Approximate values: calculated results with some random noise added.

Estimated band offset CBM(CdI2) − CBM(HfSe2) for the CdI2/HfSe2 vdW heterojunction (approximate r²SCAN+rVV10 with HSE06 band edges): 1.3 eV.
Within approximate r²SCAN+rVV10 with HSE06 band edges, the band offset CBM(MgAl2S4) − CBM(Bi2Te2S) for MgAl2S4 on Bi2Te2S comes to about 1.77 eV.
System: WSeTe on Mo0.5W0.5Te2; functional: approximate r²SCAN+rVV10 with HSE06 band edges; band offset CBM(WSeTe) − CBM(Mo0.5W0.5Te2): 0.6 eV.
The band offset CBM(BN) − CBM(SnS) for the BN/SnS vdW heterojunction, according to approximate r²SCAN+rVV10 with HSE06 band edges, is 1.63 eV.
The value we adopt for the approximate r²SCAN+rVV10 with HSE06 band edges band offset CBM(In2Se3-tet) − CBM(ZrSeS) of the In2Se3-tet/ZrSeS vdW heterojunction is about 1.0 eV.
We report the approximate r²SCAN+rVV10 with HSE06 band edges band offset CBM(WSTe) − CBM(MoTeS) for the WSTe/MoTeS vdW heterojunction (remark: unreliable, as it has next to no gap) as 1.62 eV.
The predicted band offset CBM(ZrNI) − CBM(MgAl2Se4) for ZrNI on MgAl2Se4, using approximate r²SCAN+rVV10 with HSE06 band edges, is about -0.54 eV.
Here the band offset CBM(BiOBr) − CBM(Bi2Te3) for the BiOBr/Bi2Te3 vdW heterojunction is given by approximate r²SCAN+rVV10 with HSE06 band edges as -0.37 eV.
The band offset CBM(WTeS) − CBM(MoTeSe) for the WTeS/MoTeSe vdW heterojunction, according to approximate r²SCAN+rVV10 with HSE06 band edges, is about -0.11 eV.
Method: approximate r²SCAN+rVV10 with HSE06 band edges; property: band offset CBM(MoSTe) − CBM(PdSe2); structure: the MoSTe/PdSe2 vdW heterojunction; value: 0.53 eV.
If you need the band offset CBM(WS2) − CBM(In2Se3-tet) for the WS2/In2Se3-tet vdW heterojunction, approximate r²SCAN+rVV10 with HSE06 band edges gives about 0.31 eV.
[approximate r²SCAN+rVV10 with HSE06 band edges] The band offset CBM(LaOCl) − CBM(CdBr2) for LaOCl on CdBr2 is 1.2 eV.
Checked the approximate r²SCAN+rVV10 with HSE06 band edges band offset CBM(PtSTe) − CBM(WTe2) for the PtSTe/WTe2 vdW heterojunction and got -0.3 eV.
Estimated band offset CBM(PdSe2) − CBM(TiNBr) for the PdSe2/TiNBr vdW heterojunction (remark: unreliable, as it has next to no gap) (approximate r²SCAN+rVV10 with HSE06 band edges): about 1.5 eV.
The value we adopt for the approximate r²SCAN+rVV10 with HSE06 band edges band offset CBM(BiTeCl) − CBM(MoS2) of BiTeCl on MoS2 is -1.29 eV.
Question: For the ZrSeS/MoSTe vdW heterojunction (remark: unreliable, as it has next to no gap), what is the band offset CBM(ZrSeS) − CBM(MoSTe) in approximate r²SCAN+rVV10 with HSE06 band edges? Answer: about -1.12 eV.
Property: band offset CBM(WSi2N4) − CBM(SnSb2Te4); system: the WSi2N4/SnSb2Te4 vdW heterojunction; approximate r²SCAN+rVV10 with HSE06 band edges value: 1.04 eV.
The approximate r²SCAN+rVV10 with HSE06 band edges prediction for the band offset CBM(BiOBr) − CBM(SnS2) of the BiOBr/SnS2 vdW heterojunction is 0.08 eV.
